Estimates, from a fitted model

For each compound: ML-estimated resistivity [μΩ·cm]; ML-estimated bulk modulus B [GPa]; ML-estimated thermal conductivity κ [W/(m K)]; ML-estimated Youngs modulus [gigapascals]; ML-estimated enthalpy of formation [eV/atom]
Sb<sub>7</sub>W<sub>3</sub> 160 120 6.4 150 0.06
VCdAs 260 80 3.1 100 -0.29
Ga<sub>5</sub>Eu 90 54 11 80 -0.41
GdP<sub>2</sub>V<sub>2</sub> 100 110 13 180 -1.1
Al2La2Ge3 90 73 4.5 100 -0.68
KOs<sub>2</sub>S<sub>6</sub> (space group Fd-3m) 300 62 5.3 80 -0.57
Ce10Al3Ge7 190 64 1.4 90 -0.8
AgNi<sub>2</sub>S<sub>2</sub> 61 90 13 90 -0.34